# Predictions of a model fitted to DFT (not first-principles results)

crystal; space group; case; theory; remark; result
amorphous Si51Zr49 oxynitride with 50% N; -; -; ML-r2SCAN+rVV10; a learned potential made the glass; density 4.28 g cm⁻³
NaErP4O12; P21/c; -; ML-r2SCAN, quasi-harmonic to first order; -; α_V/3 at 300 K (r2SCAN) 9.3 10⁻⁶/K
CuAlP2S6; Pmn21; -; ML-r2SCAN; -; predicted E_g 2.22 eV
BiAlAsP; R3m; at T = 300 K; ML-r2SCAN; -; lattice thermal conductivity κ_l in the absence of isotopic disorder 12.0 W m-1 K-1
(102) Ti7V2TlSnC8 surface; P4/mmm; -; ML-r2SCAN; -; γ_surf 1.65 J/m2
Li2Te; Fm-3m; -; ML-HSE06; -; predicted E_g 3.25 eV
amorphous PSc on monolayer MoS2; -; -; ML-r2SCAN with hybrid band edges; "a learned potential made the glass; this method failed a lab check"; CBO (PSc relative to MoS2) 1.25 eV
zircon GdVO4(100)/hexagonal MoTe2(0001) interface; -; -; ML-r2SCAN+rVV10; this method failed a lab check; work of separation (WoS) 0.36 J/m2